Crystal & Symmetry & Functional & Ratio of bulk modulus to shear modulus \\
\hline
tetragonal S2Sc2Se & P42/n & ML-r2SCAN meta-GGA & 1.7 \\